Values estimated by a neural network (not calculations)

Q: What does ML-DFT (r2SCAN) give for B6ZrN7 (C2/m, no. 12)?
A: The predicted band gap is 0.00 eV.

Task: estimate the ML-DFT-PBEsol result for Y8Pa4IrPt7 (Pm-3m, no. 221).
Answer: bulk modulus 110 GPa

Task: estimate the ML-r²SCAN+rVV10 with HSE06 band edges result for the Cd(0001)/CeO2(110) interface.
Answer: electron barrier height 0.93 eV

Q: What does ML-r²SCAN+rVV10 give for a single gallium impurity atom in elemental antimony (Sb) (R-3m, no. 166)?
A: The solution energy referenced to the solute's elemental chemical potential is 0.24 eV.